Estimates, from a fitted model

# ML-estimated thermal conductivity [W/(m K)]
BaSb2Ge, 1.91
Sb4Pd(SO3)4, 2.52
TmCoAs, 3.04
Cu0.55Ag0.376Au0.024InTe2, 1.54
Zn(HfSe2)2, 2.10
Hf0.74Y0.26O1.909, 2.51
Nb2As0.91S0.09C, 24.5
NaLi4YWO7, 1.97
BaAg4Sb2, 4.65
Cu4NdB3O10, 2.81
NiAg2As2Rh2Se8, 0.58
CoP2H2O7, 2.88
LuCuSeO, 1.98
Sr9Hf3Co0.04Sn1.96Se19, 0.58
ScEu3Br12, 0.93
KGdW1.85Mo0.15O8, 2.84
Fe5AgSbIrS12, 2.59
ZrSn, 13.5
Cs2TiTeS6, 0.59
Ta0.85Nb0.15Cu3Se4, 3.16
SrHg3CO6, 1.13
La2FeI3O12, 1.53
ordered Sr2Sn0.75Ge0.25 [Fm-3m, cubic], 0.66
GdAgSeO, 1.58